Machine-learning estimates, not calculations

| compound | functional | remark | work of separation W_sep [J/m2] |
|---|---|---|---|
| Fe(110)/MoN(10−10) (δ-MoN structure) | estimated r2SCAN+rVV10 | this method has passed no lab check, and failed one on pairs that react | 3.49 |
| MnO(100) [Fm-3m] on a Ba2OTe(001) [P4/nmm] substrate | estimated r2SCAN+rVV10 | - | 0.58 |
| Pbcn W2C(101) on I-42d CdSnAs2(101) | estimated r2SCAN+rVV10 | this method failed a lab check: work of separation | 2.8 |
| Cr(110) [Im-3m] on a MgO(100) [Fm-3m] substrate | estimated r2SCAN+rVV10 | this method failed a lab check: work of separation | 0.94 |
| YPd3(111) [Pm-3m] on a LuNbO4(110) [C2/c] substrate | estimated r2SCAN+rVV10 | this method failed a lab check: work of separation | 1.43 |
| LaOF(100) [P4/nmm] on a CuInSe2(110) [I-42d] substrate | estimated r2SCAN+rVV10 | - | 1.13 |
| Ti2AlN(10-10) [P6_3/mmc] on a Ti5Si3(10-11) [P6_3/mcm] substrate | estimated r2SCAN+rVV10 | - | 2.52 |
| Pt3Si(10-1) [C2/m] on an YTaO4(001) [P2/c] substrate | estimated r2SCAN+rVV10 | this method failed a lab check: work of separation | 1.21 |
| Pm-3m MgAu(100) on P-62m NaO(10-10) | estimated r2SCAN+rVV10 | this method failed a lab check: work of separation | 2.01 |
| Fm-3m ErAs(100) on Pm-3m PaIr3(100) | estimated r2SCAN+rVV10 | - | 3.57 |
| I4/mcm TiSb2(101) on P-62m Pd2Si(10-10) | estimated r2SCAN+rVV10 | - | 2.22 |
| Pt3Si(10-1) [C2/m] on a SrTiN2(001) [P4/nmm] substrate | estimated r2SCAN+rVV10 | this method failed a lab check: work of separation | 1.9 |
| NdMg2(110) [Fd-3m] on a RbCaF3(110) [Pm-3m] substrate | estimated r2SCAN+rVV10 | this method failed a lab check: work of separation | 1.06 |
| LaSe(100) [Fm-3m] on a Zn2SnO4(001) [Imma] [spinel (100)] substrate | estimated r2SCAN+rVV10 | this method failed a lab check: work of separation | 2.16 |
| SrGa4(101) [I4/mmm] on a NiSi(001) [Pnma] substrate | estimated r2SCAN+rVV10 | - | 2.15 |
| ZrAl3(001) [I4/mmm] on a ThTe(110) [Pm-3m] substrate | estimated r2SCAN+rVV10 | - | 1.83 |